Machine-learning estimates, not calculations

## m-zirconia, interstitial Li next to S at the O position (Liᵢ–S_O)
ML-predicted HSE06 results
binding energy of the complex (> 0 is attractive) for S_O⁺⁴ + Liᵢ⁺¹ → (S_O–Liᵢ)⁺⁵: -0.32 eV

## 4H-silicon carbide, interstitial Li next to Te at the Si position (Liᵢ–Te_Si)
estimated HSE06 results
binding energy of the complex (> 0 is attractive) for Fermi level at the conduction band minimum: 1 eV

## cubic Y2O3 in Ia-3, N on O's site next to W on Y's site
surrogate HSE06 results
binding energy of the complex (> 0 is attractive) for N_O⁻¹ + W_Y⁺¹ → (N_O–W_Y)⁰: 1.23 eV

## monoclinic HfO2 in P21/c, In on Hf's site next to Te on O's site
ML-HSE06 results
binding energy of the complex (> 0 is attractive) for In_Hf⁻¹ + Te_O⁺⁶ → (In_Hf–Te_O)⁺⁵: 2.05 eV